# ML estimates for possibly hypothetical materials

Calculations on F-43m GaSb(110) on P21 HfZrO4(001) [ferroelectric hafnia (100)] with ML-r²SCAN+rVV10 yield an interface dipole of 0.02 eV.
With ML-r²SCAN+rVV10, we obtain for CaSc2O4 (001) with a Pt (110) overlayer an interface dipole of 1.29 eV.
With ML-r²SCAN+rVV10, we obtain for MnO2 (110) with an AlGaN2 (010) [wurtzite (10-10)] overlayer an interface dipole of -1.46 eV.
With ML-r²SCAN+rVV10, we obtain for Fm-3m CsF(100) on P21 HfZrO4(10-2) [ferroelectric hafnia (210)] an interface dipole of -2.83 eV.
With ML-r²SCAN+rVV10, we obtain for ZrSe3 (001) with a hexagonal C (0001) overlayer an interface dipole of -0.50 eV.
Calculations on Ba2CaWO6 (110) with an InGa3N4 (010) [wurtzite (11-20)] overlayer with ML-r²SCAN+rVV10 yield an interface dipole of 1.91 eV.
Calculations on P4/nmm Ba2OTe(001) on 4H SiC(11-20), fit 2 with ML-r²SCAN+rVV10 yield an interface dipole of -2.01 eV.
Calculations on P21/c La2SiO5(010) on Fm-3m SrSe(100) with ML-r²SCAN+rVV10 yield an interface dipole of -0.18 eV.
Calculations on AlN (11-20) with a NaCl (100) overlayer, lattice match 2 with ML-r²SCAN+rVV10 yield an interface dipole of -1.29 eV.
Calculations on Sc2O2S (0001) with a BeO2H2 (101) overlayer with ML-r²SCAN+rVV10 yield an interface dipole of -0.17 eV.
With ML-r²SCAN+rVV10, we obtain for Ga2Se3 (010) with a RbAlF4 (001) overlayer an interface dipole of -0.43 eV.
With ML-r²SCAN+rVV10, we obtain for ScAuSn (100) with a CuAl2 (211) overlayer an interface dipole of 0.42 eV.
With ML-r²SCAN+rVV10, we obtain for KErS2 (10-14) with a BaMoO3 (100) overlayer an interface dipole of -0.19 eV.
Calculations on SrS (100) with a Sr3SnO (100) overlayer with ML-r²SCAN+rVV10 yield an interface dipole of 0.69 eV.
With ML-r²SCAN+rVV10, we obtain for ZnSe (100) with a ZrCoBi (110) overlayer an interface dipole of -1.19 eV.
With ML-r²SCAN+rVV10, we obtain for Li2AgSb (100) with a RbLuO2 (10-14) overlayer an interface dipole of -2.22 eV.